Estimates from a network trained on simulations.

We ran ML-HSE on Ba₃Ir₂O₉ (R3̄c) and found that its predicted least direct gap is 2.38 eV.
When SrZr₄N₆ (Cmcm) is calculated with ML-r²SCAN, the predicted least direct gap is 0.96 eV.
We ran ML-r2SCAN+U on MnNbAsO₆ (P4₂nm) and found that its predicted least direct gap is 1.33 eV.
When OsOF₂ (Pca2₁) is calculated with ML-HSE, the predicted least direct gap is 1.83 eV.
We ran ML-r²SCAN on MgHfF6 (R-3) and found that its predicted least direct gap is 8.26 eV.
We ran ML-r²SCAN on Ag₅SiO₄ (P2₁/c) and found that its predicted least direct gap is 0.80 eV.
We ran ML-r2SCANh on MgMoP₂ (P6₃mc) and found that its predicted least direct gap is 1.53 eV.
When GaBi₃O₄Cl₄ (Amm2) is calculated with ML-r2SCAN+rVV10, the predicted least direct gap is 3.30 eV.
When PtGaCrSe₄ (Pbca) is calculated with ML-r2SCAN+rVV10, the predicted least direct gap is 0.59 eV.
We ran ML-HSE on KNa₂LiSc₄O₈ (R3m) and found that its predicted least direct gap is 5.69 eV.
We ran ML-r2SCAN+rVV10 on C17H12Cl2P4O2Se (P-1) and found that its predicted least direct gap is 2.94 eV.
We ran ML-HSE on Cs₂Hg₃SnN₄ (C222) and found that its predicted least direct gap is 1.66 eV.
We ran ML-r2SCAN+rVV10 on C₁₀H₈Cl₂N₂Pd (C2/c) and found that its predicted least direct gap is 2.15 eV.
We ran ML-r2SCAN+rVV10 on Bi₂₂I₁₈Ag₄N₄Sb₈ (P1̄) and found that its predicted least direct gap is 0.72 eV.
We ran ML-HSE on Rb₃AlF₆ (Pn3̄) and found that its predicted least direct gap is 8.48 eV.
When BeGa2C2 (P-3m1) is calculated with ML-r²SCAN, the predicted least direct gap is 1.68 eV.
We ran ML-r2SCAN+U on Ti₂Si₂O₇ (Cmcm) and found that its predicted least direct gap is 1.83 eV.
When Ra₂MnSi₂O₇ (P4̄2₁m) is calculated with ML-r2SCAN+U, the predicted least direct gap is 3.35 eV.
When LaBa₂SbO₆ (Fm3̄m) is calculated with ML-HSE, the predicted least direct gap is 5.82 eV.
We ran ML-HSEsol on K₂Ta₃Cl₉ (C2/m) and found that its predicted least direct gap is 1.79 eV.
When Cr₂(TeO₄)₃ (R3̄) is calculated with ML-r2SCAN+U, the predicted least direct gap is 2.02 eV.
We ran ML-HSE on Gd₂VO₄(AsO₄) (I4̄m2) and found that its predicted least direct gap is 5.05 eV.
When SnScF₇ (P2₁/c) is calculated with ML-r²SCAN, the predicted least direct gap is 6.10 eV.
We ran ML-HSE on Na₂PtO₃ (Fddd) and found that its predicted least direct gap is 3.48 eV.
When MgNi(GaH4)4 (Ccc2) is calculated with ML-HSE, the predicted least direct gap is 4.14 eV.
When La₄Si₄O₅N₆ (P2₁3) is calculated with ML-GGA-PBEsol, the predicted least direct gap is 3.24 eV.
When La₂Se₂S (Pnma) is calculated with ML-HSE, the predicted least direct gap is 1.34 eV.
When MnBi₂S₄ (R3̄m) is calculated with ML-HSE, the predicted least direct gap is 1.51 eV.
When S₁₆H₈O₃ (P1̄) is calculated with ML-HSE, the predicted least direct gap is 3.56 eV.
We ran ML-HSE on HfSnTa₄O₈P₄ (P2₁) and found that its predicted least direct gap is 1.40 eV.
We ran ML-r²SCAN on Cs₂Se₃ (Imma) and found that its predicted least direct gap is 1.15 eV.
When RbLiBe₂F₆ (C2/c) is calculated with ML-r²SCAN, the predicted least direct gap is 8.22 eV.